yeah SrZnSi2O6 has an ML-estimated low-frequency dielectric constant of 9
"LaCaSrSbS6","ML-estimated ε_0","23.3"